- C5H12N2Bi (C2/c, No. 15): ML-r2SCAN r2SCAN gap without the coupling 2.92 eV
- C16H12BrCdF2O3S (P-1, No. 2): ML-r2SCAN r2SCAN gap without the coupling 3.11 eV
- Rb2SnU3O12 (R-3m, No. 166): ML-r2SCAN r2SCAN gap without the coupling 2.15 eV
- Cs2Mg3In2HF13 (P-6m2, No. 187): ML-r2SCAN r2SCAN gap without the coupling 5.38 eV
- C22F46N6S2 (P-1): ML-r2SCAN r2SCAN gap without the coupling 4.62 eV
- KNaTlSb (R3m): ML-r2SCAN r2SCAN gap without the coupling 0.84 eV
- La5InS8 (I-4, No. 82): ML-r2SCAN r2SCAN gap without the coupling 1.20 eV
- Li2SrTa2O7 (I4/mmm): ML-r2SCAN r2SCAN gap without the coupling 2.70 eV
- SbON (C2/m, No. 12): ML-r2SCAN r2SCAN gap without the coupling 2.10 eV
- Sn4OF6 (P2_12_12_1, No. 19): ML-r2SCAN r2SCAN gap without the coupling 3.47 eV
- C14H12N2F5S (C2, No. 5): ML-r2SCAN r2SCAN gap without the coupling 2.78 eV
- TlTaOBr4 (C2/c): ML-r2SCAN r2SCAN gap without the coupling 1.72 eV
- K11PbI2Br9Cl2 (Cmcm): ML-r2SCAN r2SCAN gap without the coupling 4.20 eV
- CaAl2Te4 (I422, No. 97): ML-r2SCAN r2SCAN gap without the coupling 1.70 eV
- C11H9F2NO2 (P-1, No. 2): ML-r2SCAN r2SCAN gap without the coupling 2.97 eV
- CaMg3SiN4 (I4_1/a, No. 88): ML-r2SCAN r2SCAN gap without the coupling 3.05 eV
- Na3LaAc2Se6 (C2/m, No. 12): ML-r2SCAN r2SCAN gap without the coupling 2.69 eV
- Ca4SnSe5 (C2/m, No. 12): ML-r2SCAN r2SCAN gap without the coupling 2.14 eV
- Ag5AlS4 (P-42_1m, No. 113): ML-r2SCAN r2SCAN gap without the coupling 0.81 eV
- Ba3SbAs (P2_1/c, No. 14): ML-r2SCAN r2SCAN gap without the coupling 0.97 eV
- Ba3HfTa4O15 (P4/mbm, No. 127): ML-r2SCAN r2SCAN gap without the coupling 2.85 eV
- C10H15N3O5 (P2_1, No. 4): ML-r2SCAN r2SCAN gap without the coupling 3.71 eV
- NaBaAgGeS4 (I-4, No. 82): ML-r2SCAN r2SCAN gap without the coupling 1.87 eV
- C14H10Te2 (P-1): ML-r2SCAN r2SCAN gap without the coupling 2.26 eV